Estimates, from a fitted model

# ML-estimated band gap [eV]; ML-estimated static dielectric constant; ML-estimated bulk modulus K [GPa]; ML-estimated volume per atom [Å³]; ML-estimated formation enthalpy [eV/atom]
FHg2NaO2 | 2.72 9.5 55 15.49 -1.12
Pb0.85Ba0.15O | 2.42 19.3 27 20.4 -1.42
Sr0.96Ca0.04SiO3 | 7.00 8.4 90 14.28 -3.40
K1.41Li2Eu0.59Ta3O10 | 3.31 55 130 12.25 -2.98
Cs4F6Hg (P4/mnc, no. 128) | 4.96 8.2 25 24.0 -2.53
EuH2Mn0.04Si1.96O6 | 3.57 6.8 67 11.92 -2.68
Sr2MnCu2(SO)2 | 1.95 18.1 76 15.89 -1.80
BaGeH2O4 | 5.35 8.9 56 12.85 -2.07
Al0.41Ga0.59As | 1.95 11.9 76 22.6 -0.51
Li2In2SnS3.6O2.4 | 2.91 11.0 46 18.63 -1.36
BaGa2Se6Si | 2.82 12.5 40 26.1 -1.09
PtBr2 | 1.87 6.1 19 27.1 -0.32
Sn0.16Pb0.84S | 0.72 179 47 25.9 -0.49
BaNd2O4 | 4.63 22.8 100 16.95 -3.50
CuI2 | 1.48 7.9 18 32.1 -0.23
O4Pd3Pr | 0.49 15.2 180 12.63 -1.54
CsGeF3 | 5.20 7.7 13 21.8 -2.61
AgGa0.2In0.8Se2 | 1.38 10.4 46 26.6 -0.47
Sr0.15W0.85Se2 (P63/mmc, no. 194) | 1.00 13.3 50 21.7 -0.66
Zr1.96C0.04SN2 | 2.90 21.4 170 14.35 -1.92
ClGaSe | 3.20 7.9 23 26.3 -1.06
Cl0.8I0.2O2 | 3.19 6.4 16 16.64 -0.06
Al2Na2S6Si | 4.02 7.4 27 22.6 -1.31
Sn0.05Zr0.98S2 | 1.75 31.7 38 22.7 -1.73